Surrogate-model predictions

Formula	Space group	System	Functional	Remark	Result
β-Ga2O3	-	Ge on Ga's site next to interstitial Cl	ML-predicted HSE06	shallow levels aren't counted	charge transition level (+1/0) below the conduction band minimum 1.12 eV
wurtzite ZnO	P63mc	Se_O-Ni_i complex	surrogate HSE06	shallow levels aren't counted	ε(+1/0) measured down from the conduction band edge 0.3 eV
diamond-cubic Ge	Fd-3m	nearest-neighbour pair of the Mg_Ge substitutional defect and Ba at a site normally held by Ge	surrogate HSE06	shallow levels aren't counted	ε(+1/0) measured down from the conduction band edge 0.62 eV
diamond cubic Si	Fd-3m	complex of a Cr atom at an interstitial site and an extra, interstitial Si atom	ML-estimated HSE06	shallow levels aren't counted	energy of the +1/0 transition below the conduction band bottom 0.72 eV
bixbyite Y2O3	-	nearest-neighbor pair of a S_O substitution and substitutional sodium on the yttrium sublattice	estimated HSE06	shallow levels aren't counted	distance of the 0/-2 level below the conduction band 3.15 eV
2H-WSe2	P63/mmc	complex of Ag on the W site and Ga on the W site	estimated HSE06	shallow levels aren't counted	transition level below conduction band (0/-1) 1.14 eV
zinc-blende GaAs	-	Re_Ga-O_i pair	ML-predicted HSE06	shallow levels aren't counted	E_C − ε(+2/+1) 1.14 eV